Machine-learning estimates, not calculations

Within ML-r2SCAN+rVV10, a Pt3Te4(0001) [R-3m]/W(110) [Im-3m] junction is found to have an interfacial work of separation of 2.1 J/m2.
Within ML-r2SCAN+rVV10, a Li2O(111) [Fm-3m]/MgPSe3(0001) [R-3] junction is found to have an interfacial work of separation of 0.3 J/m2.
Within ML-r2SCAN+rVV10, a La(0001) [P6_3/mmc]/SmSI(0001) [R-3m] junction (remark: this method failed a lab check: work of separation) is found to have an interfacial work of separation of 0.9 J/m2.
Within ML-r2SCAN+rVV10, I-4 ZnGa2Se4(001) on I-42m Cu2ZnGeSe4(001) is found to have an interfacial work of separation of 0.9 J/m2.
an Ir(111) [Fm-3m]/KDyS2(0001) [R-3m] junction was studied in ML-r2SCAN+rVV10 (remark: this method failed a lab check: work of separation), where its interfacial work of separation equals 0.4 J/m2.
Pm-3m Sr3SnO(110) on I4/mmm Ba2HfS4(110) was studied in ML-r2SCAN+rVV10 (remark: this method failed a lab check: work of separation), where its interfacial work of separation equals 0.9 J/m2.
a TiW(111) [Fd-3m] [bcc (111)]/LaMg(100) [Pm-3m] junction was studied in ML-r2SCAN+rVV10, where its interfacial work of separation equals 2.9 J/m2.
a Li(100) [Im-3m]/TmTl(110) [Pm-3m] junction was studied in ML-r2SCAN+rVV10, where its interfacial work of separation equals 1.4 J/m2.
a CuAu3(100) [Pm-3m]/YMg(110) [Pm-3m] junction was studied in ML-r2SCAN+rVV10, where its interfacial work of separation equals 3.1 J/m2.
Within ML-r2SCAN+rVV10, a Li3PO4(101) [Pnma]/Sr3Sn2O7(100) [Cmcm] junction is found to have an interfacial work of separation of 1 J/m2.
Within ML-r2SCAN+rVV10, a CdS(110) [F-43m]/Na2HgO2(001) [I4/mmm] junction is found to have an interfacial work of separation of 0.3 J/m2.
a TaSb2(10-1) [C2/m]/Ir(100) [Fm-3m] junction was studied in ML-r2SCAN+rVV10, where its interfacial work of separation equals 3.3 J/m2.
Pm-3m NdCd(111) on P63mc BeO(0001)A was studied in ML-r2SCAN+rVV10 (remark: this method failed a lab check: work of separation), where its interfacial work of separation equals 2.2 J/m2.
the Sr-terminated orthorhombic perovskite-structured SrHfO3(010)–Au(001) interface was studied in ML-r2SCAN+rVV10 (remark: this method failed a lab check: a work of adhesion's change between two substrates), where its interfacial work of separation equals 0.9 J/m2.
Within ML-r2SCAN+rVV10, a LaMg(100) [Pm-3m]/Cu6Sn5(001) [C2/c] junction is found to have an interfacial work of separation of 2.4 J/m2.
Within ML-r2SCAN+rVV10, I-4 Ni3P(101) on Fddd RuGa2(010) (remark: this method failed a lab check: work of separation) is found to have an interfacial work of separation of 3.3 J/m2.
Fm-3m CaO(100) on R-3m BaTiF6(11-20) was studied in ML-r2SCAN+rVV10, where its interfacial work of separation equals 0.5 J/m2.
Within ML-r2SCAN+rVV10, a ZrIr3(111) [Pm-3m]/Mg(0001) [P6_3/mmc] junction is found to have an interfacial work of separation of 3 J/m2.
Within ML-r2SCAN+rVV10, a PdCoO2(01-12) [R-3m]/SrMg2As2(10-11) [P-3m1] junction (remark: this method failed a lab check: work of separation) is found to have an interfacial work of separation of 1.1 J/m2.
a LaMg3(100) [Fm-3m]/Ti3O(10-11) [P-31c] junction was studied in ML-r2SCAN+rVV10, where its interfacial work of separation equals 2.3 J/m2.
P6/mmm YGa2(10-11) on Cmcm VB(010) was studied in ML-r2SCAN+rVV10, where its interfacial work of separation equals 3.2 J/m2.
a Hf(10-10) [P6_3/mmc]/CrO2(110) [P4_2/mnm] junction was studied in ML-r2SCAN+rVV10, where its interfacial work of separation equals 5 J/m2.
Within ML-r2SCAN+rVV10, a Nb3Au(110) [Pm-3n]/VIr3(110) [Pm-3m] junction is found to have an interfacial work of separation of 6.1 J/m2.
a MnIr(112) [P4/mmm]/Bi2Te3(0001) [R-3m] junction was studied in ML-r2SCAN+rVV10 (remark: this method failed a lab check: work of separation), where its interfacial work of separation equals 1.6 J/m2.
a Hf2S(0001) [P6_3/mmc]/Bi2Te3(0001) [R-3m] junction was studied in ML-r2SCAN+rVV10 (remark: this method failed a lab check: work of separation), where its interfacial work of separation equals 1.9 J/m2.
Pm-3m KZnF3(110) on C2/m Al2O3(100) was studied in ML-r2SCAN+rVV10, where its interfacial work of separation equals 0.8 J/m2.
a NbIr3(100) [Pm-3m]/W(100) [Im-3m] junction was studied in ML-r2SCAN+rVV10, where its interfacial work of separation equals 6 J/m2.
a W2B(101) [I4/mcm]/NbP(001) [I4_1md] junction was studied in ML-r2SCAN+rVV10, where its interfacial work of separation equals 4.6 J/m2.
a ZrMo2(111) [Fd-3m]/BeO(0001)B [P6_3mc] junction was studied in ML-r2SCAN+rVV10 (remark: this method failed a lab check: work of separation), where its interfacial work of separation equals 2.9 J/m2.
a NdMg2(100) [Fd-3m]/LaS(100) [Fm-3m] junction was studied in ML-r2SCAN+rVV10, where its interfacial work of separation equals 1.3 J/m2.
P42/mnm IrO2(100) on P-43m Cu3NbS4(110) was studied in ML-r2SCAN+rVV10 (remark: this method failed a lab check: work of separation), where its interfacial work of separation equals 1.7 J/m2.
the BN(0001) (layered boron nitride type)–Sr(001) interface was studied in ML-r2SCAN+rVV10 (remark: this method failed its lab check), where its interfacial work of separation equals 0.3 J/m2.